Predictions of a model fitted to DFT for known or invented materials:

Crystal & Functional & Remark & Conduction band offset (insulator relative to the semiconductor) [eV] \\
\hline
amorphous Si0.8Ta0.2O2.1 on InAs & ML-r²SCAN with hybrid band edges & a learned potential made the glass; this method failed a lab check & 4.06 \\
a-Hf₀.₇Ge₀.₃O₂/4H-SiC interface & ML-r²SCAN with hybrid band edges & a learned potential made the glass; this method failed a lab check & 0.83 \\
a-Ta₀.₇Er₀.₃O₂.₂/InSb interface & ML-r²SCAN with hybrid band edges & a learned potential made the glass; this method failed a lab check; 4f levels left out & 2.65 \\
a-HfO₁.₇₁N₀.₁₉/Ge interface & ML-r²SCAN with hybrid band edges & a learned potential made the glass; this method failed a lab check & 2.39 \\
amorphous Mg1O0.73N0.18 on GaN & ML-r²SCAN with hybrid band edges & a learned potential made the glass; this method failed a lab check & 0.15 \\
a-Y₀.₈Zr₀.₂O₁.₆/Si interface & ML-r²SCAN with hybrid band edges & a learned potential made the glass; this method failed a lab check & 1.64 \\
a-Be₀.₇Sr₀.₃O/GaN interface & ML-r²SCAN with hybrid band edges & a learned potential made the glass; this method failed a lab check & 2.03 \\
a-Sr₀.₇Al₀.₃O₀.₈₄N₀.₂₁/1L MoS₂ interface & ML-r²SCAN with hybrid band edges & a learned potential made the glass; this method failed a lab check & 2.34 \\
a-La₀.₈Si₀.₂O₁.₆/Si interface & ML-r²SCAN with hybrid band edges & a learned potential made the glass; this method failed a lab check & 2.20 \\
amorphous Ga0.7Ti0.3O1.65 on 4H-SiC & ML-r²SCAN with hybrid band edges & a learned potential made the glass; this method failed a lab check & -0.07 \\
amorphous Al0.7Ga0.3O1.09N0.27 on 4H-SiC & ML-r²SCAN with hybrid band edges & a learned potential made the glass; this method failed a lab check & -0.04 \\
a-Ti₀.₈B₀.₂O₁.₉/Ge interface & ML-r²SCAN with hybrid band edges & a learned potential made the glass; this method failed a lab check & 1.25 \\
a-AlBO₃/InGaP₂ interface & ML-r²SCAN with hybrid band edges & a learned potential made the glass; this method failed a lab check & 3.39 \\
a-Ga₀.₆Pr₀.₄O₁.₅/4H-SiC interface & ML-r²SCAN with hybrid band edges & a learned potential made the glass; this method failed a lab check; 4f levels left out & -0.26 \\
amorphous Tb0.8Sr0.2O1.4 on GaN & ML-r²SCAN with hybrid band edges & a learned potential made the glass; this method failed a lab check; 4f levels left out & 1.35 \\
amorphous Ta0.5Sm0.5O1.45N0.36 on 4H-SiC & ML-r²SCAN with hybrid band edges & a learned potential made the glass; this method failed a lab check; 4f levels left out & -0.08 \\
a-P₀.₈Hf₀.₂O₂.₄/4H-SiC interface & ML-r²SCAN with hybrid band edges & a learned potential made the glass; this method failed a lab check & 4.10 \\
a-Ti₀.₆La₀.₄O₁.₅₄N₀.₁₇/InP interface & ML-r²SCAN with hybrid band edges & a learned potential made the glass; this method failed a lab check & 1.74 \\
a-BaZrO₃/1L MoS₂ interface & ML-r²SCAN with hybrid band edges & a learned potential made the glass; this method failed a lab check & 3.44 \\
a-CaMgO₂/GaN interface & ML-r²SCAN with hybrid band edges & a learned potential made the glass; this method failed a lab check & 1.00 \\
a-Nd₀.₆Zr₀.₄O₁.₇/4H-SiC interface & ML-r²SCAN with hybrid band edges & a learned potential made the glass; this method failed a lab check; 4f levels left out & 0.17 \\
amorphous B0.9Sc0.1O1.5 on monolayer MoS2 & ML-r²SCAN with hybrid band edges & a learned potential made the glass; this method failed a lab check & 3.44 \\
a-InO₀.₃₃N₀.₇₈/GaN interface & ML-r²SCAN with hybrid band edges & a learned potential made the glass; this method failed a lab check & -1.44 \\
amorphous Zn0.9Hf0.1O1.1 on GaN & ML-r²SCAN with hybrid band edges & a learned potential made the glass; this method failed a lab check & -0.42 \\
amorphous Ta0.8Zr0.2O2.4 on monolayer WSe2 & ML-r²SCAN with hybrid band edges & a learned potential made the glass; this method failed a lab check & 0.36 \\
a-Hf₀.₉La₀.₁O₁.₆₇N₀.₁₉/GaSb interface & ML-r²SCAN with hybrid band edges & a learned potential made the glass; this method failed a lab check & 2.12 \\
a-Hf₂V₂O₉/GaN interface & ML-r²SCAN with hybrid band edges & a learned potential made the glass; this method failed a lab check & 0.93 \\
a-Ga₀.₆Dy₀.₄O₁.₅/SiGe interface & ML-r²SCAN with hybrid band edges & a learned potential made the glass; this method failed a lab check; 4f levels left out & 0.83 \\
a-HfO₁.₂₂N₀.₅₂/1L MoTe₂ interface & ML-r²SCAN with hybrid band edges & a learned potential made the glass; this method failed a lab check & 1.44 \\
a-Hf₀.₇Zn₀.₃O₁.₇/SiGe interface & ML-r²SCAN with hybrid band edges & a learned potential made the glass; this method failed a lab check & 1.71 \\
a-Sc₀.₇Ba₀.₃O₁.₁₆N₀.₁₃/GaN interface & ML-r²SCAN with hybrid band edges & a learned potential made the glass; this method failed a lab check & 1.58 \\
a-Ca₂Ga₂O₅/4H-SiC interface & ML-r²SCAN with hybrid band edges & a learned potential made the glass; this method failed a lab check & -0.60 \\